Machine-learning estimates, not calculations

orthorhombic InGaN2(100) [wurtzite (11-20)] on cubic PbS(110) was studied in ML-predicted r2SCAN+rVV10, where its separation work equals 0.9 J/m^2. hexagonal PtSn(10-10) on face-centered cubic Pd(111) was studied in ML-predicted r2SCAN+rVV10, where its separation work equals 2.9 J/m^2. Within ML-predicted r2SCAN+rVV10, CsCl-type YAg(110) on C49 ZrSi2(001) is found to have a separation work of 2.7 J/m^2. Within ML-predicted r2SCAN+rVV10, P42/mnm IrO2(101) on Pnnm CrB4(100) is found to have a separation work of 3.7 J/m^2.